Predictions of a model fitted to DFT for real and hypothetical materials (not first-principles results)

With ML-r²SCAN, we obtain for Ba$_{5}$Rh$_{4}$Ca$_{2}$ [P-1, #2] a formation energy of -0.2 eV per atom. With ML-r2SCAN+rVV10, we obtain for SrLaAgS3 [Pnma] a formation energy of -1.9 eV per atom. With ML-r2SCAN+rVV10, we obtain for K$_{3}$Na$_{3}$PbBr$_{8}$ [R-3m, #166] a formation energy of -1.7 eV per atom. Calculations on Rb$_{3}$BI$_{6}$ [C2/m, #12] with ML-r²SCAN yield a formation energy of -1.0 eV per atom. With ML-r2SCAN+U+rVV10, we obtain for Li2MnBr6 [P-31m] a formation energy of -1.1 eV per atom. With ML-r²SCAN, we obtain for Hg$_{2}$WMoO$_{8}$ [Pc, #7] a formation energy of -1.6 eV per atom. With ML-r²SCAN, we obtain for Sr$_{5}$Ir [P4/mmm, #123] a formation energy of -0.1 eV per atom. Calculations on Hf$_{3}$ZrTaAl$_{4}$Ga$_{6}$ [R3m, #160] with ML-r²SCAN yield a formation energy of -0.5 eV per atom. Calculations on Li$_{4}$NiGa$_{2}$ [R-3m, #166] with ML-r²SCAN yield a formation energy of -0.3 eV per atom. With ML-r2SCAN+rVV10, we obtain for CaIn2Te4 [Cccm] a formation energy of -0.8 eV per atom. With ML-r²SCAN, we obtain for Li$_{2}$SnSiO$_{4}$ [Pmn2$_{1}$, #31] a formation energy of -2.4 eV per atom. Calculations on GeTaW$_{2}$ [P3m1, #156] with ML-r²SCAN yield a formation energy of 0.0 eV per atom.